These calculated values have been blurred a little, so none is exact

Calculations on a nearest-neighbor pair of an O vacancy and a Nb atom occupying a Zr site in monoclinic ZrO2 with approximate HSE06 yield a thermodynamic 0/-1 level above the valence band of 4.8 eV.
With approximate HSE06, we obtain for boron on the silicon site next to phosphorus on the silicon site in β-Si3N4 (P63/m) a 0/-2 level, VBM-referenced of 4.89 eV.
With approximate HSE06, we obtain for Sr replacing a Hf atom in monoclinic HfO2 (remark: the host may rearrange around Sr_Hf(0)) a transition level for 0/-2 relative to the VBM of 1.64 eV.
Calculations on substitutional S on the O site with one C atom in place of a host O atom as its nearest neighbour in β-Ga2O3 (C2/m) with approximate HSE06 yield a ε(+2/0) above the valence band maximum of 1.62 eV.
With approximate HSE06, we obtain for the N monovacancy paired with In at a site normally held by Ga at nearest-neighbour distance in wurtzite GaN (P63mc) a thermodynamic charge transition level (+1/0) from the valence band of 3.41 eV.
With approximate HSE06, we obtain for a single F atom replacing O immediately neighbouring the O monovacancy in theta-Al2O3 a ε(+3/+1) referenced to the valence band edge of 2.1 eV.
Calculations on Ga occupying one Mg site immediately neighbouring Li on the Mg sublattice in rock-salt MgO with approximate HSE06 yield a position of the 0/-2 level above the VBM of 6.38 eV.
With approximate HSE06, we obtain for the first-neighbour pair formed by the C-on-S substitution and substitutional C on the S site in 2H-MoS2 (P63/mmc) a transition level above valence band (-1/-2) of 0.99 eV.
With approximate HSE06, we obtain for the 1NN complex of substitutional Y on the Al site with a vacant Al site in wurtzite AlN (remark: Y_Al–v_Al can rearrange into a lower defect) a -1/-2 charge-state transition energy above the VBM of 1.97 eV.
Calculations on one Zr atom in place of a host Si atom and substitutional F on the O site side by side in quartz (SiO2) (P3221) with approximate HSE06 yield a location of ε(+1/-1) above the valence band edge of 5.79 eV.